# Properties predicted by machine learning for materials that may not exist (not calculations)

With ML-r2SCAN, we obtain for Zr3PdN (space group Cmcm) a plasma frequency of 3.11 eV.